Neural-network predictions for possibly hypothetical materials.

ML-r2SCAN+rVV10 run on orthorhombic FeHg3SbIr4Au2 (Amm2) finished: shear modulus = 33 GPa
ML-r2SCAN with HSE06's shift run on amorphous Ge17Te65Se18 (remark: a learned potential made the glass; this method failed a lab check) finished: estimated band gap energy by the Tauc method = 0.7 eV
ML-r2SCAN run on trigonal HgNb6Te8(01-11) slab (P-3) finished: work function = 4.4 eV
ML-r2SCAN run on monoclinic V6W5Rh (C2/m) finished: plasma frequency ωp = 4.8 eV
ML-HSE06+SOC run on GaSb0.625As0.375/Ga0.125Al0.875As heterostructure, coherently strained to (001)-oriented In0.875Al0.125As (remark: this method failed a lab check) finished: valence band lineup (GaAs0.375Sb0.625 measured from Al0.875Ga0.125As) = 0.7 eV
ML-r2SCAN run on hexagonal SbAuGe(10-10) slab (P63mc) finished: γ_surf = 0.5 J m-2
ML-r2SCAN run on orthorhombic Ba3Pd3Si8 (Immm) finished: plasma frequency ωp = 2.9 eV
ML-r2SCAN run on calcium monosilicide on an InAlP2(001) substrate finished: γ_int = -0.5 J m-2
ML-r2SCAN+rVV10 with HSE06 band edges run on rhombohedral silver indium oxide (01-12)/rhombohedral RbPrSe2(10-14), fit 2 (remark: 4f levels left out) finished: valence band lineup (AgInO2 measured from RbPrSe2) = -0.7 eV
ML-r2SCAN with HSE06 band edges run on KInWSeO7 (C2), O on W's site, in the growth that favours it most (remark: further charges may be stable) finished: formation energy with the Fermi level at midgap = 5.0 eV
an ML model of the study of adsorption in HSE06 (starting from r2SCAN's structures) run on triclinic Zr23Se32(110) slab (P1) finished: E_ads(H) from HSE06 = -1.0 eV
ML-r2SCAN+rVV10 run on a-Ge30Sb28Se22Te20 (remark: a learned potential made the glass) finished: formation energy relative to the pure elements = 0.0 eV per atom
ML-r2SCAN run on Rh dissolved in Cu at 800 K finished: GB segregation free energy = -0.1 eV
ML-r2SCAN run on KBa4Sb3O12 (Im-3m), at 300 K finished: lattice thermal conductivity without isotope scattering = 2.3 W/m·K
ML-r2SCAN run on cubic CaAl(100) slab (Pm-3m) finished: γ_surf = 0.9 J m-2
ML-r2SCAN run on beta-dysprosium, isolated Si solute atom finished: dissolution energy from the elemental solute = -1.0 eV
ML-r2SCAN run on interface between crystalline Hf3Al and a-HfO2, interfacial oxygen 7 nm⁻² (remark: a learned potential made the glass) finished: rigid work of separation = 3.1 J m-2
ML-r2SCAN+rVV10 run on Te4H4MnN8O2 (P21/c) (remark: without LO-TO splitting) finished: highest-frequency Γ mode without LO–TO splitting = 3700 cm^-1
ML-r2SCAN run on cubic Ra2ScSnO6 (Fm-3m) finished: plasma frequency ωp = 1.6 eV
ML-r2SCAN+rVV10 run on a-Se52Ge22As13Si13 (remark: a learned potential made the glass) finished: material density = 4.1 g cm⁻³
ML-r2SCAN+U run on Li24Mn7V5O36 (P1) finished: formation energy from the elements = -2.3 eV per atom
ML-HSE06+SOC run on Ga0.875In0.125As/In0.3125Al0.3125Ga0.375P heterostructure, coherently strained to (001)-oriented GaAs (remark: this method failed a lab check) finished: valence band lineup (In0.125Ga0.875As measured from In0.3125Al0.3125Ga0.375P) = 0.6 eV
ML-r2SCAN run on orthorhombic Ca2InYO5 (Cmc21) finished: effective mass of electrons = 0.4 m_0
ML-r2SCAN run on MnCu4SnSe8 (Amm2), (302) surface finished: work function = 5.5 eV
ML-r2SCAN run on tetragonal Ti4In5Sn (P4/m) finished: K0 = 91 GPa
ML-r2SCAN+rVV10 run on P63/mmc Ru(10-10) on Fm-3m Au(100) (remark: this method failed a lab check) finished: work of separation = 3.5 J m-2
an ML model of a learned potential run on a-Si0.72La0.24Ti0.04O1.12N0.5 finished: mass density ρm = 3.7 g cm⁻³
ML-LDA run on CaHfTi5Ru5 (Cmmm) finished: K0 = 137 GPa
ML-HSE06+SOC run on GaAs0.6875P0.3125/GaAs on Al0.75Ga0.25P(001) (remark: this method failed a lab check) finished: conduction band lineup (GaAs measured from GaAs0.6875P0.3125) = -0.1 eV
ML-r2SCAN run on omega-phase titanium, isolated Sb solute atom finished: dissolution energy from the elemental solute = -1.3 eV
ML-r2SCAN run on V2Sn2IrPd (Cm), (11-2) surface finished: valence band maximum below the vacuum level = 4.6 eV
ML-HSE06 run on MnFe2CrO6 (P1) finished: estimated VBM–CBM gap = 2.1 eV